Values estimated by a neural network for known or invented materials.

Calculations on K3Ta3ZnO10 [P-1] with ML-r2SCAN yield an electron effective mass along the c axis of 1.27 mₑ.

Calculations on Ag2HgGeSe3S [I-4] with ML-r2SCAN + spin-orbit coupling yield a SOC-corrected r2SCAN band gap of 0.28 eV.

With ML-r2SCAN+rVV10 shifted to the HSE06 gap, we obtain for Sr5Al3Sn2Hg2Bi3S20 [R3m] a theoretical maximum power conversion efficiency of a 0.5 μm thick solar cell from direct absorption of 12.8 %.

With ML-r2SCAN+rVV10 with HSE06 band edges, we obtain for a vacant Mg site (Va_Mg) in CsMg4AsP2 [P4/mmm] (growth conditions giving the lowest defect formation energy) (remark: further charges may be stable) a defect formation energy at the valence band maximum (q = -1) of 3.05 eV.

Calculations on SrIrGa2 [Cmcm] with ML-r2SCAN yield an optical reflectivity R at 650 nm of 61.5 %.

Calculations on NdTl12Bi3O24 [Pm] with ML-r2SCAN yield an ionic dielectric constant of 22.3.

Calculations on a neutral vacant O site (Va_O) in CaBiTaO6 [P-31c] with ML-r2SCAN yield a change in net spin moment caused by a single vacancy of -0.003 Bohr magnetons.

Calculations on NiFe2SnO6 [Pnnm] with ML-r2SCAN+U yield an estimated direct band gap of 2.22 eV.

With ML-r2SCAN+rVV10 shifted to the HSE06 gap, we obtain for C3H5NiBrO2S [P2_12_12_1] a photon energy at which the direct absorption coefficient reaches 10 μm⁻¹ of 4.77 eV.

Calculations on Ca6CuAg5 [P2/m] with ML-r2SCAN yield a position of the reflectivity dip of 595 nm.

Calculations on ZrTiN2 [I4_1/amd] with ML-r2SCAN yield a gravimetric heat capacity at constant volume (298 K) of 0.463 J/(g K).

With ML-r2SCAN+rVV10 shifted to the HSE06 gap, we obtain for FrK3Cl4 [Cmmm] a photon energy at which the direct absorption coefficient reaches 1 μm⁻¹ of 6.18 eV.

With ML-r2SCAN+rVV10, we obtain for BiOF [Cmce] an electron effective mass along the c axis of 0.45 mₑ.

With ML-r2SCAN+U+rVV10, we obtain for Rb3MnI5 [I4/mcm] a vibrational free energy F_vib at T = 298 K of -94 meV per atom.

With ML-r2SCAN, we obtain for Sc4Bi2AsP [P-3m1] an imaginary relative permittivity (2nk) at 633 nm of 13.3.

With ML-r2SCAN, we obtain for TlBaF5 [C2/c] a ⟨ħω_LO⟩ of 36.5 meV.

Calculations on Ba2GeAs [R-3m] with ML-r2SCAN yield a real part of the dielectric constant at a wavelength of 633 nm of 6.9.

With ML-r2SCAN+U, we obtain for Mg4VO5 [I4/m] (at a temperature of 300 K) a phonon frequency at which cumulative κ_lat reaches 90% of the total of 332 1/cm.

Calculations on YWAlO6 [P2_1] with ML-r2SCAN yield a ⟨ħω_LO⟩ of 76.5 meV.

Calculations on CuAu4Ga12 [Im-3] with ML-r2SCAN yield a √⟨v_F²⟩ of 8.3 ×10⁵ m/s.

Calculations on Rb4IS4 [P4_2/nmc] with ML-r2SCAN+rVV10 shifted to the HSE06 gap yield a theoretical maximum power conversion efficiency of a 0.5 μm thick solar cell from direct absorption of 10.9 %.

Calculations on ZrCoB3 [Cmcm] with ML-r2SCAN yield a ρλ along the worst axis of 40.9 ×10⁻¹⁶ Ω m².

Calculations on Zr2Co2Au [P4/mbm] with ML-r2SCAN yield a C11 of 231 GPa.

With ML-r2SCAN+rVV10, we obtain for La6MnBi2 [P-62m] an electronic DOS at the Fermi energy of 0.72 per eV per atom.